Machine-learning estimates, not calculations

[estimated DFT-HSE06] 4H-silicon carbide, complex formed by silicon-site vanadium and silicon-site zinc: association energy (vanadium_Si^- + Zn_Si^2- -> (vanadium_Si–Zn_Si)^3-, > 0 is attractive) = -0.86 eV